Within an ML model of a dielectric-dependent hybrid + SOC, the KTa0.25Nb0.75O3/LaAl0.25In0.75O3 heterojunction grown on PbZrO3(001) (remark: this method failed a lab check) is found to have an electron barrier from the first layer into the second layer of 2.18 eV.
Within an ML model of a dielectric-dependent hybrid + SOC, the β-AlGaO3/β-Al0.75In1.25S3 heterojunction grown on β-Al0.25Ga1.75O3(−201) (remark: this method failed a lab check) is found to have an electron barrier from the first layer into the second layer of -0.90 eV.
the AgNbO3/KNbO3 heterojunction grown on LaInO3(001) was studied in an ML model of a dielectric-dependent hybrid + SOC (remark: this method failed a lab check), where its electron barrier from the first layer into the second layer equals -0.01 eV.
the β-Ga2O3/β-Al0.75In0.5Ga0.75O3 heterojunction grown on β-AlGaO3(−201) was studied in an ML model of a dielectric-dependent hybrid + SOC (remark: this method failed a lab check), where its electron barrier from the first layer into the second layer equals 0.11 eV.
the CaSnO3/SrSnO3 heterojunction grown on SrSn0.5Ti0.5O3(001) was studied in an ML model of a dielectric-dependent hybrid + SOC (remark: this method failed a lab check), where its electron barrier from the first layer into the second layer equals -0.38 eV.
Within an ML model of a dielectric-dependent hybrid + SOC, the NaTa0.25Sb0.75O3/NaSbO3 heterojunction grown on KTa0.75Nb0.25O3(001) (remark: this method failed a lab check) is found to have an electron barrier from the first layer into the second layer of -0.99 eV.
the β-Al0.5In0.25Ga1.25O3/β-AlIn0.5Ga0.5O3 heterojunction grown on β-Al0.5Ga1.5O3(010) was studied in an ML model of a dielectric-dependent hybrid + SOC (remark: this method failed a lab check), where its electron barrier from the first layer into the second layer equals -0.23 eV.
Ba0.5Sr0.5TiO3/CaHfO3 on LSAT(001) was studied in an ML model of a dielectric-dependent hybrid + SOC (remark: this method failed a lab check), where its electron barrier from the first layer into the second layer equals 2.75 eV.
the β-Al0.25In0.25Ga1.5O3/β-Al0.5Ga1.5O3 heterojunction grown on β-AlGaO3(−201) was studied in an ML model of a dielectric-dependent hybrid + SOC (remark: this method failed a lab check), where its electron barrier from the first layer into the second layer equals 0.31 eV.
Within an ML model of a dielectric-dependent hybrid + SOC, SrZrO3/KTaO3 on Ba0.5Sr0.5Hf0.25Sn0.75O3(001) (remark: this method failed a lab check) is found to have an electron barrier from the first layer into the second layer of -1.86 eV.
the β-LuGaO3/β-Ga2O3 heterojunction grown on β-Al0.25In0.25Ga1.5O3(001) was studied in an ML model of a dielectric-dependent hybrid + SOC (remark: this method failed a lab check), where its electron barrier from the first layer into the second layer equals -1.02 eV.
Within an ML model of a dielectric-dependent hybrid + SOC, the AgTaO3/PbTiO3 heterojunction grown on LaAl0.5Ga0.5O3(001) (remark: this method failed a lab check) is found to have an electron barrier from the first layer into the second layer of -0.29 eV.
Within an ML model of a dielectric-dependent hybrid + SOC, β-Al0.25In0.5Ga1.25O3/β-Al0.75In0.25GaO3 on β-Al0.5In0.25Ga1.25O3(−201) (remark: this method failed a lab check) is found to have an electron barrier from the first layer into the second layer of 0.51 eV.
Within an ML model of a dielectric-dependent hybrid + SOC, Ba0.5Pb0.5TiO3/PbTiO3 on SrZr0.75Sn0.25O3(001) (remark: this method failed a lab check) is found to have an electron barrier from the first layer into the second layer of 0.08 eV.
KTa0.5Sb0.5O3/KTa0.5Nb0.5O3 on SrTiO3(001) was studied in an ML model of a dielectric-dependent hybrid + SOC (remark: this method failed a lab check), where its electron barrier from the first layer into the second layer equals -1.65 eV.
Within an ML model of a dielectric-dependent hybrid + SOC, the β-Al1.25In0.25Ga0.5O3/β-AlIn0.25Ga0.75O3 heterojunction grown on β-Ga2O3(001) (remark: this method failed a lab check) is found to have an electron barrier from the first layer into the second layer of -0.12 eV.
the Na0.5Ag0.5NbO3/KNbO3 heterojunction grown on SrTiO3(001) was studied in an ML model of a dielectric-dependent hybrid + SOC (remark: this method failed a lab check), where its electron barrier from the first layer into the second layer equals -0.24 eV.
Within an ML model of a dielectric-dependent hybrid + SOC, LaAl0.75Lu0.25O3/KNb0.75Sb0.25O3 on SrTiO3(001) (remark: this method failed a lab check) is found to have an electron barrier from the first layer into the second layer of -3.24 eV.
Within an ML model of a dielectric-dependent hybrid + SOC, the CaHfO3/NaTa0.5Sb0.5O3 heterojunction grown on GdScO3(001) (remark: this method failed a lab check) is found to have an electron barrier from the first layer into the second layer of -1.88 eV.
Within an ML model of a dielectric-dependent hybrid + SOC, the KNbO3/La0.5Y0.5ScO3 heterojunction grown on SrZr0.75Ge0.25O3(001) (remark: this method failed a lab check) is found to have an electron barrier from the first layer into the second layer of 3.21 eV.
Within an ML model of a dielectric-dependent hybrid + SOC, LaInO3/BiAlO3 on CaTiO3(001) (remark: this method failed a lab check) is found to have an electron barrier from the first layer into the second layer of -1.67 eV.
the BaSn0.25Ti0.75O3/BaSnO3 heterojunction grown on NdGaO3(001) was studied in an ML model of a dielectric-dependent hybrid + SOC (remark: this method failed a lab check), where its electron barrier from the first layer into the second layer equals -0.30 eV.
the PbZr0.25Ti0.75O3/BiAl0.25Sc0.75O3 heterojunction grown on SrTiO3(001) was studied in an ML model of a dielectric-dependent hybrid + SOC (remark: this method failed a lab check), where its electron barrier from the first layer into the second layer equals 0.87 eV.
the Ba0.5Pb0.5ZrO3/Ba0.5Sr0.5ZrO3 heterojunction grown on Ba0.5Pb0.5ZrO3(001) was studied in an ML model of a dielectric-dependent hybrid + SOC (remark: this method failed a lab check), where its electron barrier from the first layer into the second layer equals 0.29 eV.